Within ML-DFT-r2SCAN, La$_{8}$Zn$_{5}$Si$_{15}$Au$_{20}$ (space group Pmmm) is found to have an imaginary part of the dielectric constant at a wavelength of 633 nm of 18.2.
SnTl$_{2}$AgBa (space group Imm2) was studied in ML-DFT-r2SCAN, where its imaginary part of the dielectric constant at a wavelength of 633 nm equals 21.0.